Properties predicted by machine learning for materials that may not exist (not first-principles results):

| Compound | Symmetry | Case | Method | Remark | Result |
|---|---|---|---|---|---|
| amorphous Sb46Ta34Sc12Mg8 oxynitride with 31% N | - | - | ML-r²SCAN | a learned potential made the glass | formation energy per atom -1.9 eV/atom |
| RuRb₂Cl₂F₄ | C2/m, no. 12 | - | ML-r2SCAN+rVV10 | without LO-TO splitting | maximum zone-center phonon frequency (no LO-TO splitting) 566 cm-1 |
| β-Ga₂O₃(-201)–ScNi₂ interface | - | - | ML-r2SCAN with HSE06 band edges | this method failed a lab check | electron injection barrier -0.2 eV |
| Pd₂LaSi | R-3m, no. 166 | - | ML-r²SCAN | - | bulk modulus K 105 GPa |
| AlAs0.5625P0.4375/In0.8125Al0.1875As on GaAs(110) | - | - | ML-HSE06 with spin–orbit coupling | this method failed a lab check | valence-band edge of AlAs₀.₅₆₂₅P₀.₄₃₇₅ above that of In₀.₈₁₂₅Al₀.₁₈₇₅As -0.9 eV |
| amorphous O52Hf27Al21 oxide | - | - | ML-r2SCAN+rVV10 | a learned potential made the glass | volumetric mass density 6.1 g/cc |
| InSe(0001) [P-6m2] covered by PdCu₃(110) [Pm-3m] | - | - | ML-r2SCAN+rVV10 | this method failed a lab check | separation work 1.0 J m⁻² |
| 1L PtS₂ in contact with ZrTe₂ | - | - | ML-r2SCAN+rVV10 with HSE06 band edges | this method failed a lab check | electron injection barrier 0.8 eV |
| BeHfB | C2/m, no. 12 | (110) surface | ML-r²SCAN | - | surface energy γ 3.0 J m⁻² |
| Mo₃C | R-3m, no. 166 | - | ML-r²SCAN | - | plasma frequency 5.6 eV |
| Zn0.1875Cd0.8125Se/Cd0.6875Mg0.3125Se on InP(001) | - | - | ML-HSE06 with spin–orbit coupling | this method failed a lab check | conduction-band edge of Cd₀.₆₈₇₅Mg₀.₃₁₂₅Se above that of Zn₀.₁₈₇₅Cd₀.₈₁₂₅Se 0.2 eV |
| BeGeAsP | Cc, no. 9 | point defect Si_P | an ML model of the study of a defect (r2SCAN, against HSE06's band edges) | further charges may be stable | formation energy of the defect with the Fermi level at mid-gap, under growth conditions that favour it 1.3 eV |
| Y₄GeSb₂Se | Cmce, no. 64 | - | ML-r²SCAN | - | ρ(300 K) 39 μΩ-cm |
| TaCu5 | P4/mmm | - | ML-r²SCAN | - | estimated VBM–CBM gap 0.0 eV |
| NbBiO₄ | I4₁/a, no. 88 | point defect Oᵢ, growth conditions giving the lowest defect formation energy | ML-r2SCAN with HSE06 band edges | further charges may be stable | defect formation energy E^f for a mid-gap Fermi level 1.5 eV |
| Ru₃Mo₆Sn₇Gd₄Se₂₀O₂₄ | Cmmm, no. 65 | at 300 kelvin | ML-r²SCAN | - | lattice thermal conductivity without isotope scattering 4 W/m-K |